Machine-learning estimates, not calculations

cubic PrCd (111) on orthorhombic YScO$_3$ (110) was studied in ML-predicted r2SCAN+rVV10 (remark: this method failed a lab check: work of separation), where its W$_{sep}$ equals 1.7 J m⁻².
Within ML-predicted r2SCAN+rVV10, orthorhombic RuB$_2$ (001) on cubic Mo (100) is found to have a W$_{sep}$ of 4.4 J m⁻².
Within ML-predicted r2SCAN+rVV10, orthorhombic YF$_3$ (101) on trigonal La$_2$O$_3$ (0001) is found to have a W$_{sep}$ of 1.2 J m⁻².
orthorhombic FeP$_2$ (010) on trigonal AlPO$_4$ (0001) was studied in ML-predicted r2SCAN+rVV10, where its W$_{sep}$ equals 1.3 J m⁻².
Within ML-predicted r2SCAN+rVV10, monoclinic Ni$_5$Ge$_3$ (110) on orthorhombic InBr (010) (remark: this method failed a lab check: work of separation) is found to have a W$_{sep}$ of 1.1 J m⁻².
Fm-3m ThSe(100) on Pnma MoGe2(001) was studied in ML-predicted r2SCAN+rVV10, where its W$_{sep}$ equals 2.2 J m⁻².
Within ML-predicted r2SCAN+rVV10, Ni (001) in contact with Si-ended Mo$_3$Si (110) (remark: this method has passed no lab check, and failed one on pairs that react) is found to have a W$_{sep}$ of 4.3 J m⁻².
Ag (111) in contact with ScPO$_4$ (100) was studied in ML-predicted r2SCAN+rVV10 (remark: this method failed a lab check: a work of adhesion's change between two substrates), where its W$_{sep}$ equals 0.6 J m⁻².
Within ML-predicted r2SCAN+rVV10, tetragonal V$_5$Si$_3$ (110) on monoclinic Pt$_3$Si (10$\bar{1}$) is found to have a W$_{sep}$ of 4.4 J m⁻².
tetragonal Ca$_4$As$_2$O (001) on cubic ZrCoBi (100) was studied in ML-predicted r2SCAN+rVV10, where its W$_{sep}$ equals 1.7 J m⁻².
orthorhombic HfTe$_5$ (010) on hexagonal YSi$_2$ (10$\bar{1}$1) was studied in ML-predicted r2SCAN+rVV10, where its W$_{sep}$ equals 0.5 J m⁻².
Within ML-predicted r2SCAN+rVV10, hexagonal LiO (10$\bar{1}$0) on hexagonal GaN (10$\bar{1}$0) is found to have a W$_{sep}$ of 0.9 J m⁻².